Estimates, from a fitted model

For each compound: ML-estimated forbidden gap [eV]; ML-estimated average atomic volume [Å³]; ML-estimated thermal conductivity [W/(m K)]; ML-estimated T_m [K]; ML-estimated Debye temperature [K]
SnSiTe2.7S0.3: 0.8, 30.8, 0.65, 820, 150
MgH4I2O8: 4.3, 11.65, 1.14, 670, 317
strontium lutetium oxide [I-43d, No. 220]: 5.3, 14.00, 2.55, 2500, 388
zinc indate: 3.1, 12.57, 12.4, 2100, 431
Tl6WO12 [R-3, No. 148]: 2.2, 13.55, 1.73, 1200, 254
Cu2CdGeS0.72Se3.28: 1.4, 22.4, 1.47, 1100, 238
InOsS: 0.75, 18.54, 6.6, 1500, 277
Ba3YSe4Cl: 2.9, 31.0, 0.99, 1800, 205
HoAl3B4S12: 3.2, 19.20, 1.88, 1100, 351
Sm2Tl3Cr5O15: 1.7, 11.23, 2.61, 1900, 432
EuBi0.73B0.27O3 [Pnma, No. 62]: 2.4, 14.16, 2.07, 1600, 313
Sr2LiReS6: 1.2, 22.2, 1.24, 1200, 242
CsPbBr2.43Cl0.57: 2.5, 38.2, 0.288, 800, 124
EuGeHgS4: 2.3, 24.2, 1.06, 1200, 211
NdErS3: 2.3, 22.8, 1.42, 1900, 284
Ba2SeO: 3.2, 28.5, 2.23, 1800, 189
Li0.27Na0.73NiO2: 0.66, 9.88, 5.3, 1400, 482
CuGa0.3In0.7Se2: 1.1, 23.5, 3.24, 1200, 232
Co2Ni0.75Mg0.25MnO6: 1.2, 9.45, 5.5, 1600, 563
palladium sulfite [P21/m, No. 11]: 2.6, 14.79, 6.4, 720, 224
Ga0.02TePb0.98: 0.33, 33.2, 1.92, 1200, 167
MgCa2P2: 2.1, 23.7, 2.96, 1600, 415
InCl3C2O5: 4.4, 19.09, 1.71, 510, 197
Ba1.8Ca0.2NiWO6: 3.2, 13.03, 3.18, 2200, 411